## monolayer PdSe2/graphite
ML-r²SCAN+rVV10 results
unrelaxed work of separation: 0.3 J/m²

## monolayer ZrS2/RuAl(110)
ML-r²SCAN+rVV10 results
unrelaxed work of separation: 2.0 J/m²